{"compound": "Nb6Zn2Fe", "space_group": "P-6m2", "method": "ML-r2SCAN, quasi-harmonic to first order", "r2SCAN-calculated average linear thermal expansivity at T = 300 K [ppm/K]": 7.8}
{"compound": "Mn3FeGe3", "space_group": "P1", "method": "ML-r2SCAN meta-GGA", "orientation-averaged linear expansion coefficient α(300 K) [ppm/K]": 18.3}
{"compound": "Fe9Co7", "space_group": "Pm-3m", "method": "ML-r2SCAN, quasi-harmonic to first order", "r2SCAN-calculated average linear thermal expansivity at T = 300 K [ppm/K]": 8.1}
{"compound": "Zr4BN2", "space_group": "C2/m", "method": "ML-r2SCAN+rVV10, quasi-harmonic to first order", "r2SCAN-calculated average linear thermal expansivity at T = 300 K [ppm/K]": 6.2}
{"compound": "NiIrO3", "space_group": "Pnma", "method": "ML-r2SCAN meta-GGA", "orientation-averaged linear expansion coefficient α(300 K) [ppm/K]": 6.4}
{"compound": "Na4BiSb2AsSe8", "space_group": "P2_1/c", "method": "ML-r2SCAN, quasi-harmonic to first order", "r2SCAN-calculated average linear thermal expansivity at T = 300 K [ppm/K]": 26.6}
{"compound": "stannite-type Ag2ZnSnS4", "method": "ML-r2SCAN meta-GGA", "orientation-averaged linear expansion coefficient α(300 K) [ppm/K]": 6.3}
{"compound": "Bi2Ge3O9", "space_group": "P6_3/m", "method": "ML-r2SCAN meta-GGA", "orientation-averaged linear expansion coefficient α(300 K) [ppm/K]": 5.0}